Machine-learning estimates, not calculations

Compound & Functional & Remark & Work of separation per unit area [J m⁻²] \\
\hline
cubic ZrRh$_{3}$(111) with a cubic CoAl(110) overlayer & estimated r²SCAN+rVV10 & - & 4.4 \\
Pm-3m LaPb3(111) on Fm-3m SnF3(111) & estimated r²SCAN+rVV10 & this method failed a lab check: work of separation & 0.7 \\
P42/mnm MgH2(100) on P42/mnm ZnF2(100) & estimated r²SCAN+rVV10 & - & 2.2 \\
α-BiTaO$_{4}$(010) with a hexagonal NbN(10$\bar{1}$0) overlayer & estimated r²SCAN+rVV10 & this method failed a lab check: work of separation & 0.4 \\
trigonal Ti$_{3}$O(10$\bar{1}$0) with a B2 HoMg(100) overlayer & estimated r²SCAN+rVV10 & - & 2.7 \\
tetragonal Hf$_{2}$Ge(211) with a C15 NdMg$_{2}$(111) overlayer & estimated r²SCAN+rVV10 & - & 2.4 \\
rhombohedral B$_{13}$C$_{2}$(01$\bar{1}$5) with a CsCl-type PrCd(110) overlayer & estimated r²SCAN+rVV10 & - & 3.1 \\
cubic PbTe(100) with an antiperovskite K$_{3}$OI(100) overlayer & estimated r²SCAN+rVV10 & - & 0.8 \\
tetragonal Rb$_{2}$HgO$_{2}$(001) with a cubic CoAl$_{2}$O$_{4}$(100) overlayer & estimated r²SCAN+rVV10 & - & 0.9 \\
cubic LaMg(110) with a fcc Pt(100) overlayer & estimated r²SCAN+rVV10 & - & 4.8 \\
monoclinic LaVO$_{4}$(011) with a cubic HfC(100) overlayer & estimated r²SCAN+rVV10 & this method failed a lab check: work of separation & 0.6 \\
cubic Mo$_{3}$Ge(100) with a tetragonal FeNi(101) overlayer & estimated r²SCAN+rVV10 & - & 4.1 \\
R-3m LaCuO2(01-12) on Cmcm Sr3Sn2O7(100) & estimated r²SCAN+rVV10 & - & 0.8 \\
tetragonal NbAs(101) with an orthorhombic Ag$_{3}$Sn(100) overlayer & estimated r²SCAN+rVV10 & - & 1.9 \\
P63/mmc Pt2B(0001) on P42/mnm CoGa3(111) & estimated r²SCAN+rVV10 & - & 3.3 \\
cubic Sc$_{3}$InN(110) with a hexagonal TaB$_{2}$(10$\bar{1}$1) overlayer & estimated r²SCAN+rVV10 & - & 2.4 \\